Estimated by a model fitted to DFT

crystal & symmetry & case & theory & result \\
\hline
alpha-quartz SiO2 & P3221 & nearest-neighbor pair of an extra, interstitial fluorine atom and an extra, interstitial copper atom & ML-estimated HSE06 & binding energy (positive if they attract) (Fermi level at mid-gap) 1.45 eV \\
beta-Ga2O3 & - & nearest-neighbour pair of one Sb atom in place of a host Ga atom and Si on the Ga sublattice & ML-predicted HSE06 & binding energy (positive if they attract) (Fermi level at the host's own trapped hole's level) -0.56 eV \\
wurtzite GaN & - & complex of a Cd atom occupying a Ga site and Zn substituting for Ga & surrogate HSE06 & defect-pair binding energy for Cd_Ga(+1) + Zn_Ga(0) → Cd_Ga–Zn_Ga(+1) 0.43 eV \\
hafnon (HfSiO4) & - & As on the O site next to a N atom at an interstitial site & ML-estimated HSE06 & association energy for As_O(+2) + N_i(+2) → As_O–N_i(+4) 2.22 eV \\
cubic Sc2O3 & Ia-3 & complex of a single W atom replacing Sc and the N_O substitutional defect at nearest-neighbour separation & ML-HSE06 & binding energy of the complex formed via N_O(-1) + W_Sc(+1) → N_O–W_Sc(0) 1.02 eV \\
Hf0.5Zr0.5O2 in hafnia's polar orthorhombic form, with Hf and Zr in alternate (001) planes & - & N at an O site paired with Si in place of one Zr atom & ML-HSE06 & binding energy (Fermi level at the host's own trapped hole's level) 2.78 eV \\
bulk 2H-MoS2 & - & Ba on Mo's site next to Ti on Mo's site & surrogate HSE06 & binding energy (positive if they attract) (Ba_Mo(0) + Ti_Mo(0) → Ba_Mo–Ti_Mo(0)) 1.13 eV \\
periclase (MgO) & - & Se on O's site next to interstitial Mn & estimated HSE06 & binding energy (positive if they attract) (Se_O(0) + Mn_i(+3) → Se_O–Mn_i(+3)) 0.49 eV \\
monoclinic ZrO2 & P21/c & C_Zr substitution paired with a Be_i interstitial & surrogate HSE06 & reaction energy gain for C_Zr(-2) + Be_i(0) → C_Zr–Be_i(-2) 3.36 eV \\
HfO2 & Pca21 & complex of Be at a site normally held by Hf and Cu on the Hf sublattice at nearest-neighbour separation & surrogate HSE06 & complex binding energy with E_F at mid-gap -0.11 eV \\
cubic ZnTe & - & 1NN complex of the V_Zn defect with Al on the Zn sublattice & ML-HSE06 & binding energy with the Fermi level at the valence band's top 0.25 eV \\
A-type La2O3 & - & C-on-O substitution in the first coordination shell of one Br atom in place of a host O atom & ML-estimated HSE06 & binding energy associated with Br_O(+1) + C_O(+2) → Br_O–C_O(+3) 0.36 eV \\